Surrogate-model predictions

crystal & theory & remark & ideal work of separation [J/m²] \\
\hline
scandium (0001) bonded to potassium chloride (001) (rock salt structure) & ML-predicted r2SCAN+rVV10 & this method failed a lab check: a work of adhesion's change between two substrates & 0.47 \\